Surrogate-model predictions for materials that may not exist

Calculations on migration of the Sn interstitial in Sn2Ti3O8 (C2/m, monoclinic) (ion charge: 2, path: the easiest) with ML-HSE06 on a learned potential's paths yield a diffusion energy barrier of 0.7 eV.
With ML-r2SCAN on a learned potential's paths, we obtain for migration of the F interstitial in CsWO2F3 (Imma, orthorhombic) (ion charge: -1, path: the easiest) a diffusion energy barrier of 0.2 eV.
With ML-r2SCAN on a learned potential's paths, we obtain for migration of the O vacancy in Sb2Si2O7 (C2/m, monoclinic) (ion charge: 1, path: the easiest) a diffusion energy barrier of 0.7 eV.
Calculations on Zn migration by the interstitial mechanism in ZnTa2O6 (Pnma) (charge: 2, path: the easiest) with ML-r2SCAN on a learned potential's paths yield a diffusion energy barrier of 1.8 eV.
With ML-r2SCAN+U on a learned potential's paths, we obtain for migration of the Ni vacancy in Ni3Li9O20 (P1, triclinic) (ion charge: 2, path: the easiest) a diffusion energy barrier of 1.8 eV.
With ML-r2SCAN+rVV10 on a learned potential's paths, we obtain for migration of the S vacancy in LiErS2 (P63/mmc, hexagonal) (ion charge: -2, path: the easiest) a diffusion energy barrier of 1.3 eV.
With ML-r2SCAN on a learned potential's paths, we obtain for Te migration by the interstitial mechanism in CdZn4Te5 (R3m) (path: the easiest) a diffusion energy barrier of 0.2 eV.
Calculations on migration of the Mg vacancy in MgSe (F-43m, cubic) (ion charge: 2, path: the easiest) with ML-HSE06 on a learned potential's paths yield a diffusion energy barrier of 0.8 eV.